Estimates from a network trained on simulations for known or invented materials (not calculations):

ML-r2SCAN+rVV10 with HSE06 band edges run on monoclinic NdS2(100)/cubic GaAs(110) heterojunction (remark: 4f levels left out) finished: conduction-band offset (film minus the substrate) = -1.27 eV
ML-r2SCAN+rVV10 with HSE06 band edges run on cubic Si(110)/zinc-blende BeTe(100) heterojunction, lattice match 2 finished: conduction-band offset (film minus the substrate) = -0.95 eV